Surrogate-model predictions for possibly hypothetical materials (not calculations):

tetragonal copper tin arsenide Cu5SnAs(112) surface (P4/mmm, No. 123); ML-r²SCAN; specific surface energy 0.82 J m-2
trigonal Nb3Al3Co6MoRu4(0001) surface (P-3m1, No. 164); ML-r²SCAN; specific surface energy 2.60 J m-2